A fitted model's guesses for materials that may not exist (not first-principles results).

With ML-r2SCAN meta-GGA, we obtain for the point defect V_O× in strontium zirconium titanium oxide Sr3Zr3Ti8O22 (space group #189) (O-rich regime) a ΔEf of 5.91 eV.